Output of a DFT surrogate for known or invented materials:

| Crystal | Space group | Theory | Remark | Result |
|---|---|---|---|---|
| AgAlSe2(101) [I-42d]/RbDyS2(10-14) [R-3m] heterointerface | - | ML-r2SCAN+rVV10 with HSE06 band edges | 4f levels left out | barrier height for holes going from the film to the substrate 0.36 eV |
| Ba4Ta2O9 | P63/m | ML-r2SCANh | - | high-frequency dielectric constant 3.49 |
| KF(100) [Fm-3m]/GeSb2Te4(0001) [R-3m] heterointerface, lattice match 2 | - | ML-r2SCAN+rVV10 with HSE06 band edges | - | barrier height for holes going from the film to the substrate -3.35 eV |
| Ca4Bi6As5 | No. 220 | ML-r2SCAN+rVV10 | - | predicted E_g 0.00 eV |
| GaAs0.25Sb0.75/In0.1875Al0.3125Ga0.5As0.125Sb0.875 on InAs(001) | - | ML-HSE06 + SOC | this method failed a lab check | barrier height for electrons going from the first layer to the second layer 0.40 eV |
| In2O3(100) [Ia-3]/Y6WO12(11-20) [R-3] heterointerface | - | ML-r2SCAN+rVV10 with HSE06 band edges | - | barrier height for holes going from the film to the substrate -0.56 eV |
| Mo(100) [Im-3m] contact to Si2N2O(110) [Cmc21] | - | ML-r2SCAN+rVV10 with HSE06 band edges | this method failed a lab check | E_c − E_F at the interface 3.47 eV |
| Rb2NiCrS4 | Fddd | ML-r2SCAN+rVV10 | - | effective mass of holes 2.54 m_e |
| AgPaSiO5 | No. 15 | ML-r2SCAN | - | effective mass of holes 5.5 m_e |
| MnPd5Si(110) surface | No. 123 | ML-r2SCAN | - | E_surf 1.67 J/m2 |
| Pm-3m FeNi3(100) on Im-3m W(100), fit 3 | - | ML-r2SCAN+rVV10 | this method failed a lab check | work of separation 5.32 J/m2 |
| La2NiIr4Sb3 | No. 115 | ML-r2SCAN | - | predicted E_g 0.00 eV |
| C16H15NO5(10-1) surface | No. 14 | ML-r2SCAN | - | ionization potential (IP) 5.38 eV |
| Cu2InGaSe4 | I-4 | ML-HSE06 | - | predicted E_g 1.07 eV |
| Mg5Mo2O8 | I4/mmm | ML-r2SCAN+U | without LO-TO splitting | highest phonon wavenumber at q = 0 (without LO–TO splitting) 664 cm-1 |
| a-W0.61Co0.3Pb0.09 | - | ML-r2SCAN | a learned potential made the glass | volumetric mass density 15.70 g/cm³ |